This document contains no calculations or measurements, only machine-learned estimates of what each named method would give. Some random noise has been added.

Entry for the B-on-Ge substitution at the interface that Ge(001) forms with Rh (fcc) (remark: an idealized interface): ML-predicted r2SCAN interfacial segregation energy = -0.2 eV.
ML-predicted r2SCAN | the La/Si(110) heterointerface hosting interstitial Mo (remark: an idealized interface) | segregation energy per dopant atom | -2.3 eV
The predicted work of separation for the Ag(111)/pseudobrookite-type Ta3N5(110) junction incorporating Cr at a coverage of 0.44 ML (remark: not checked against measurements), using ML-predicted r2SCAN, is 1.3 J/m².
Turning to BN (F-43m) containing In occupying one B site and a vacancy left by a missing N atom as nearest neighbours, the ML-predicted HSE06 binding energy (energy released when two neutral defects form a neutral pair) amounts to about 5.3 eV.
At the ML-predicted HSE06 level, the binding energy (cost of moving the two defects far apart, all species neutral) for Ta substituting for Si adjacent to one Ag atom in an interstitial position in Si is 1.2 eV.
With exchange and correlation described by ML-predicted r2SCAN+rVV10, the relaxed work of adhesion for Sb(0001) on tugarinovite-type MoO2(010) with 1.2e15 atoms/cm² of Cl trapped beneath the film (remark: this method has passed no lab check, and failed one on pairs that react) is 1.08 J/m².
For a system consisting of an interstitial Ag atom bound to a complex of one vacancy and four Sn on adjoining lattice sites in Si, the ML-predicted HSE06 interstitial trapping energy (energy before capture minus energy after, neutral charge states throughout) is 1.8 eV.
What does ML-predicted r2SCAN give for the relaxed separation work of TiO2-ended cubic perovskite-type BaTiO3(001) covered first with 7.6e14 F atoms per square centimetre and then with Cu(001) (remark: not checked against measurements)? 0.97 J/m².
Based on ML-predicted HSE06, the pair binding strength (energy by which the neutral pair lies below its separate neutral constituents) for an interstitial Pt atom and a single Te atom replacing Si on neighbouring sites in silicon is estimated at 0.8 eV.
Result for litharge-type SnO with Cl substituting for O sitting right next to substitutional Pd on the Sn site, ML-predicted HSE06 level, defect binding energy (pair and separate parts all uncharged, positive means bound): 2.2 eV.
Note on a defect pair in wurtzite AlN with the Al interstitial next to interstitial Na: pairing energy (isolated neutral defects minus neutral pair, positive if bound) with ML-predicted HSE06 is 1.05 eV.
Going by ML-predicted r2SCAN+rVV10, the relaxed work of adhesion for the Ni(111)/AlN(10-10) (wurtzite structure) stack with Al at a coverage of 0.38 ML between the layers (remark: this method failed its lab check) should be 2.5 J/m2.
ML-predicted HSE06 complex binding energy (sum of the two neutral formation energies minus that of the neutral pair) for a complex of one Mg atom in place of a host Si atom and a single H interstitial at nearest-neighbour separation in SiGe: about 1.9 eV.
For the 1NN complex of Ti occupying one Si site with Pd on the Hf sublattice in HfSiO4 (I41/amd), ML-predicted HSE06 gives the pair binding energy (energy of the isolated neutral defects minus that of the neutral pair) as about 0.93 eV.
